A fitted model's guesses (not simulated directly):

Calculations on the TiGa₃/InGaAs₂(001) interface with ML-r2SCAN yield an energy per unit interface area of 0.9 J m-2. Calculations on Zr7ScFe17Au6 in Imm2 with ML-PBEsol yield a bulk modulus B of 170 GPa. With ML-r2SCAN, we obtain for ScNi2Pb in Fm-3m (remark: without LO-TO splitting) a top zone-centre optical mode of 216 cm-1. Calculations on a neutral Ti vacancy in Ti3Co2Sn3 in P-62m (Ti-rich) with ML-r2SCAN yield a formation energy E_f of 1.8 eV. Calculations on BaZrO3/PbHf0.25Sn0.75O3 on SrSnO3(001) with an ML model of a dielectric-dependent hybrid+SOC (remark: this method failed a lab check) yield a conduction band offset (PbHf₀.₂₅Sn₀.₇₅O₃ relative to BaZrO₃) of -0.8 eV. With ML-r²SCAN+rVV10, we obtain for monolayer ZrS3 on Pd(110) a work of separation without relaxation of 2.2 J m-2. Calculations on the point defect C_As in orthorhombic Cd₂In₂As₃AuS₃ in No. 22 (growth conditions giving the lowest defect formation energy) with ML-r²SCAN+rVV10 with HSE06 band edges (remark: further charges may be stable) yield a formation energy (E_F = E_g/2) of 3.4 eV. Calculations on a (100)-oriented cubic Ce₃Ti₃Al₂C₅ surface in No. 221 with ML-r2SCAN yield a vacuum work function of 3.1 eV. Calculations on cubic HoAlO₃ in No. 227 with ML-r²SCANh yield a high-frequency dielectric constant of 3.7. With ML-r²SCAN+rVV10 with HSE06 band edges, we obtain for a Zn(0001) contact to MoS₂ monolayer (remark: this method failed a lab check) an electron barrier height of 0.4 eV. Calculations on a GaN channel with an amorphous P₀.₉Er₀.₁O₂.₄ dielectric with ML-r²SCAN with hybrid band edges (remark: a learned potential made the glass; this method failed a lab check; 4f levels left out) yield a conduction-edge offset (barrier for electrons) of 4.8 eV. With ML-r²SCAN+rVV10, we obtain for tetragonal La₂O₂Te(101)/cubic AlSb(111)B (remark: this method failed a lab check) a W_sep of 1.2 J m-2. Calculations on rhombohedral Pu₄Hf₂MgUS₁₄ in No. 146 with ML-r2SCAN yield a formation energy from the elements of -1.9 eV per atom. Calculations on the (100) surface of TbAs in Fm-3m with ML-r²SCAN+rVV10 yield a surface formation energy of 0.9 J m-2. With ML-HSE06 with spin-orbit coupling where it matters, over all directions, we obtain for Cu3Ga2RhO6 in P63/mcm an average electron effective mass of 0.7 mₑ. With ML-DD-RSH-CAM, we obtain for the point defect Hᵢ in monoclinic NiWO₄ in No. 13 (remark: further charges may be stable) a (+1/0) defect level above the top of the valence band of 4.1 eV. Calculations on Ga₃Ca in contact with amorphous ZrO₂ with ML-r2SCAN (remark: a learned potential made the glass; this method failed a lab check) yield a metal gate effective work function of 3.6 eV. Calculations on monoclinic MnAl₄CrS₈ in No. 4 with ML-r2SCAN yield a r2SCAN electronic dielectric constant of 5.6. Calculations on an As(011̄2) contact to α-In₂Se₃ monolayer (octahedral In down) with ML-r²SCAN+rVV10 with HSE06 band edges (remark: this method failed a lab check) yield an electron barrier height of -0.3 eV. With ML-r²SCAN+rVV10, we obtain for orthorhombic Na₃BiSe₂S in No. 38 an estimated energy gap of 1.6 eV. Calculations on the Mg₂Cu/InAlP₂(001) interface with ML-r²SCAN with HSE06 band edges (remark: this method failed a lab check) yield an electron barrier height of 0.9 eV. Calculations on monoclinic Na₂MgO₂ in No. 14 (T = 300 K) with ML-r2SCAN yield an isotopically pure lattice thermal conductivity of 4 W/m-K. With ML-DD-RSH-CAM, we obtain for the point defect Ga_S in orthorhombic MgGaCrS₄ in No. 74 (remark: further charges may be stable) a (0/-1) defect level above the top of the valence band of 2.4 eV. Calculations on orthorhombic W₃Al₂Ga in No. 57 with ML-r2SCAN yield a formation energy from the elements of 0.0 eV per atom.